Estimates, from a fitted model

# ML-estimated band gap energy [eV]; ML-estimated Debye temperature [kelvin]
K0.85Na0.15MgH3: 4.58, 535
Cu2Ga0.26Ge0.74S3: 1.72, 333
Ba7Ge5S15: 3.16, 223
MgBr2O6: 5.49, 279
P-1 C4.97Na0.03H3O4: 3.73, 286
Cu1.93Zn0.588Hg0.392Si1.03Se4: 1.60, 246
In0.14Fe0.86SbO4: 2.56, 543
Er6DyLi3Se12: 2.01, 226
KPb1.7Sb0.3C2O6F: 3.99, 272
MgCs2Sb4S8: 2.07, 181
P-31m ScSiS3: 2.22, 308
Pr0.3Tb1.7O3: 4.63, 387
Ga3Lu2ErCs2S10: 3.05, 222
PbGa0.03As1.97Te4: 0.47, 175
Tb3Co5O12: 1.49, 506
Cd0.99As0.01O: 2.52, 341